Rough figures, taken from calculations and perturbed at random.

Note that the approximate r²SCAN+rVV10 rigid work of separation for monolayer Bi2Se3 on AuIn2(111) is 0.03 J m⁻².
We consider a-HfSiO4 covered by largely disordered La3Os (remark: a learned potential made the glass), for which the approximate r²SCAN unrelaxed work of adhesion is 3.1 J m⁻².
The table lists the approximate r²SCAN unrelaxed work of adhesion for a-Al2O3 covered by largely disordered Y3Nb (remark: a learned potential made the glass) as about 3.89 J m⁻².
Approximate r²SCAN+rVV10 predicts the rigid work of separation for the NiAl(110)–TiS3 monolayer interface to be 0.33 J m⁻².
The predicted rigid work of separation for the PtTe–MoSe2 monolayer interface, using approximate r²SCAN+rVV10, is 0.56 J m⁻².
Q: What is the approximate r²SCAN+rVV10 rigid work of separation for the PtTe2–MoSe2 monolayer interface? A: 0.09 J m⁻².
Entry for the Pb(110)–WS2 monolayer interface: approximate r²SCAN+rVV10 rigid work of separation = 0.3 J m⁻².
Here the unrelaxed work of adhesion for a-ZrO2 covered by crystalline NbW, with 2 O/nm² at the interface (remark: a learned potential made the glass) is given by approximate r²SCAN as 3.96 J m⁻².
In this work, the rigid work of separation for monolayer InSe on Ag(110) at the approximate r²SCAN+rVV10 level is about 0.17 J m⁻².
For reference, the approximate r²SCAN+rVV10 rigid work of separation for the Al(110)–WSi2N4 monolayer interface is 0.5 J m⁻².
